- SnAlNb$_{4}$N$_{2}$ (P$\bar{6}$m2, hexagonal): ML-r2SCAN formation energy -0.73 eV per atom
- Li7N (I4/mmm): ML-r2SCAN predicted band gap 0.00 eV
- melt-quenched amorphous Ti$_{19}$Si$_{24}$Te$_{39}$Se$_{18}$: ML-r2SCAN+rVV10 (remark: a learned potential made the glass) Young's modulus 27.0 GPa
- MnGa/a-HfSiO$_{4}$: ML-r2SCAN (remark: a learned potential made the glass) unrelaxed work of separation 0.35 J/m²
- Zn5Al6O14 (Cmc21), neutral O vacancy, O-rich: ML-r2SCAN formation energy 5.25 eV
- NbNi$_{3}$–c-BN(001) interface: ML-r2SCAN with HSE06 band edges (remark: this method failed a lab check) electron barrier 3.50 eV
- crystalline Ti3Ta on amorphous Al2O3: ML-r2SCAN (remark: a learned potential made the glass; this method failed a lab check) effective work function 3.75 eV
- MoTa on amorphous HfO2 with 7 O/nm² between them: ML-r2SCAN (remark: a learned potential made the glass; this method failed a lab check) effective work function 4.20 eV
- Ti$_{11}$O$_{14}$ (P$\bar{1}$, triclinic), (100) surface plane, from the bulk band edges: ML-HSE06 ionization energy 3.35 eV
- C4H4BrCuO4PS (P21/c): ML-r2SCAN+rVV10 shear modulus 9.9 GPa
- AuAgTi (Pnma, orthorhombic): ML-PBEsol shear modulus 45.4 GPa
- Rh$_{2}$Si–c-BN(110) interface: ML-r2SCAN interface energy 3.85 J/m²
- melt-quenched amorphous Ge$_{38}$Te$_{44}$S$_{18}$: ML-r2SCAN with HSE06's shift (remark: a learned potential made the glass; this method failed a lab check) predicted Tauc gap 0.60 eV
- spinel-structured ZnAl$_{2}$O$_{4}$(001) covered by Ga(010): ML-r2SCAN+rVV10 with HSE06 band edges electron barrier 2.58 eV
- C$_{10}$Li$_{6}$F$_{3}$NbO$_{2}$S (P$\bar{1}$, triclinic): ML-r2SCAN+rVV10 electron effective mass 3.3 electron masses
- SnHg$_{2}$Te$_{2}$S (Imm2, orthorhombic): ML-GW (G0W0@HSE06) predicted band gap 0.67 eV
- Tl$_{2}$Cs$_{3}$Br$_{9}$ (R$\bar{3}$c, rhombohedral), (01$\bar{1}$2) surface plane, from the bulk band edges: ML-HSE06 ionization energy 7.37 eV
- Ir(001) on MgSiN2(010) (β-NaFeO2 structure): ML-r2SCAN+rVV10 with HSE06 band edges electron barrier 3.26 eV
- InAsP (56.25% P)/In$_{0.125}$Al$_{0.75}$Ga$_{0.125}$As$_{0.8125}$Sb$_{0.1875}$ heterostructure, (001) orientation, at the in-plane lattice constant of GaAs: ML-HSE06 with spin–orbit coupling (remark: this method failed a lab check) electron barrier from the first layer into the second 0.56 eV
- full-Heusler SnPd$_{2}$Y: ML-r2SCAN shear modulus 23.0 GPa
- C$_{6}$H$_{16}$CdN$_{2}$O$_{11}$ (C2/c, monoclinic): ML-r2SCAN+rVV10 predicted band gap 4.80 eV
- ordered HfNiSn$_{0.5}$Ge$_{0.5}$ (P$\bar{4}$m2, tetragonal): ML-r2SCAN+rVV10 bulk modulus 149 GPa
- amorphous SiO2/HfO2 with an oxide layer of 75% Sr and 25% Zr: ML-r2SCAN (remark: a learned potential made the glass; this method failed a lab check; the HfO2 is largely crystalline) threshold shift -0.946 V
- amorphous Si64Hf26Nd10 oxide: ML-r2SCAN+rVV10 (remark: a learned potential made the glass) formation energy -3.21 eV/atom
- largely disordered IrSc/a-ZrO$_{2}$, interfacial oxygen 4.5 nm⁻²: ML-r2SCAN (remark: a learned potential made the glass) unrelaxed work of separation 4.67 J/m²
- melt-quenched amorphous W$_{10}$Te$_{22}$Se$_{68}$: ML-r2SCAN+rVV10 (remark: a learned potential made the glass) formation energy -0.05 eV/atom
- hexagonal Mg(0001)/trigonal Ba$_{5}$Nb$_{4}$O$_{15}$(0001): ML-r2SCAN+rVV10 with HSE06 band edges (remark: this method failed a lab check) electron barrier 0.39 eV
- Ge2SeTe (Pmc21): ML-r2SCAN+D4 predicted band gap 0.51 eV
- ZnO$_{2}$F$_{2}$ (C2/m, monoclinic): ML-r2SCAN+rVV10 hole mass 12.9 m_e
- Ga$_{3}$YO$_{6}$ (P6$_{3}$/mmc, hexagonal): ML-HSE06 predicted band gap 4.09 eV
- amorphous Si78Ta22 oxide: an ML model of a learned potential density 3.27 g/cm³
- copper zirconate (P2$_{1}$/c, monoclinic), Zn$_{Cu}$, under the most favorable growth conditions for the defect: ML-r2SCAN with HSE06 band edges (remark: further charges may be stable) formation energy with Fermi level in mid gap 0.76 eV